Estimates, from a fitted model

# ML-estimated rigidity modulus [GPa]; ML-estimated elastic modulus [gigapascals]; ML-estimated bulk modulus B [gigapascals]; ML-estimated melting point T_m [K]
YYb0.295B5.605 | 106 257 180 2856
Ti2AlO | 88 221 150 2037
N(FeP)2 | 139 338 190 1389
Mo5P3 | 117 308 240 2111
LaV0.8Ta0.2O4 | 43.0 112 110 1864
Mg2ReSiO6 | 71 184 140 1712
LuZr | 32.7 84 65 1772
ScFe2B2 | 104 262 160 1847
ZnSiNi2Bi2 | 32.9 88 80 947
SrLa2Tm2O7 | 67 168 130 2403
Nb2C | 111 287 240 2846
Ba0.92Ni4Sb10.31Sn1.69 | 42.5 107 77 1090
Zr3GeC2 | 116 282 180 2665
EuBr3 | 11.0 28.8 24 879
Zn0.7178Co0.0222Fe0.18Mg0.08Al1.99O4 | 103 265 210 2016
Gd3V2 | 21.8 54 49 1258